Estimates for ideal, clean interfaces

compound & functional & remark & result \\
\hline
orthorhombic CaAg(001) on top of cubic MgAl$_{2}$O$_{4}$(110) & ML-estimated r2SCAN+rVV10 & this method failed a lab check: work of separation & work of separation per unit area 1.3 J m⁻² \\
hexagonal Ti$_{2}$GaC(0001) on top of cubic YPt$_{2}$(110) & ML-estimated r2SCAN+rVV10 & - & work of separation per unit area 4.4 J m⁻² \\
I4/mcm Ir3Si(101) on Cmcm ScSi(010) & ML-estimated r2SCAN+rVV10 & - & work of separation per unit area 3.9 J m⁻² \\
tetragonal TiGa$_{3}$(001) on top of TiSi$_{2}$(111) [Fddd] & ML-estimated r2SCAN+rVV10 & - & work of separation per unit area 2.5 J m⁻² \\
orthorhombic W$_{2}$C(010) on top of orthorhombic CrB$_{4}$(001) & ML-estimated r2SCAN+rVV10 & - & work of separation per unit area 5.8 J m⁻² \\
P-4m2 InGaSb2(100) [zincblende (110)] on P42/mnm GeO2(110) & ML-estimated r2SCAN+rVV10 & - & work of separation per unit area 0.9 J m⁻² \\
tetragonal CaHI(001) on top of tetragonal Cu$_{2}$HgGeS$_{4}$(001) & ML-estimated r2SCAN+rVV10 & - & work of separation per unit area 0.3 J m⁻² \\
Fddd TiSi2(001) on Pm-3m Ti3AlN(100) & ML-estimated r2SCAN+rVV10 & - & work of separation per unit area 3.4 J m⁻² \\
cubic Al(100) on top of orthorhombic AgCuS(010) & ML-estimated r2SCAN+rVV10 & this method failed a lab check: work of separation & work of separation per unit area 1.7 J m⁻² \\
Co(0001) on OsO2(101) (rutile structure) & ML-estimated r2SCAN+rVV10 & this method has passed no lab check, and failed one on pairs that react & interface separation energy 3 J m⁻² \\
cubic HfIr$_{3}$(111) on top of rhombohedral Ti$_{8}$C$_{5}$(0001) & ML-estimated r2SCAN+rVV10 & - & work of separation per unit area 5.6 J m⁻² \\
cubic Pt(100) on top of orthorhombic Ca$_{2}$Sn(001) & ML-estimated r2SCAN+rVV10 & this method failed a lab check: work of separation & work of separation per unit area 3.3 J m⁻² \\
Cmcm NbB(010) on Cmc21 Si2N2O(110) & ML-estimated r2SCAN+rVV10 & this method failed a lab check: work of separation & work of separation per unit area 2.9 J m⁻² \\
orthorhombic Cu$_{3}$Al(100) on top of cubic FeRh(110) & ML-estimated r2SCAN+rVV10 & - & work of separation per unit area 3.7 J m⁻² \\
P63/mmc Tc(0001) on P63/mmc Ti(10-11) & ML-estimated r2SCAN+rVV10 & - & work of separation per unit area 5.1 J m⁻² \\
Pm-3m YZn(110) on Pnma Ir2Si(010) & ML-estimated r2SCAN+rVV10 & - & work of separation per unit area 3.9 J m⁻² \\
orthorhombic HfGe$_{2}$(021) on top of orthorhombic BiGaO$_{3}$(010) & ML-estimated r2SCAN+rVV10 & this method failed a lab check: work of separation & work of separation per unit area 0.4 J m⁻² \\
Cmcm TiSi2(021) on P6/mmm YB2(10-11) & ML-estimated r2SCAN+rVV10 & - & work of separation per unit area 2.4 J m⁻² \\
cubic Pt(110) on top of orthorhombic RuB$_{2}$(100) & ML-estimated r2SCAN+rVV10 & - & work of separation per unit area 4.6 J m⁻² \\
TiAl(101) on LaPO4(010) (monazite structure) & ML-estimated r2SCAN+rVV10 & this method failed a lab check: a work of adhesion's change between two substrates & interface separation energy 1 J m⁻² \\
cubic PtAl(111) on top of hexagonal InN(0001)B & ML-estimated r2SCAN+rVV10 & this method failed a lab check: work of separation & work of separation per unit area 3.6 J m⁻² \\
cubic Ba$_{3}$SnO(100) on top of cubic Al(100) & ML-estimated r2SCAN+rVV10 & - & work of separation per unit area 1.4 J m⁻² \\
Fm-3m Rh(111) on I4/mmm TiAl3(101) & ML-estimated r2SCAN+rVV10 & - & work of separation per unit area 4.9 J m⁻² \\
hexagonal Re(0001) on top of tetragonal SnO$_{2}$(100) & ML-estimated r2SCAN+rVV10 & this method failed a lab check: work of separation & work of separation per unit area 2.9 J m⁻² \\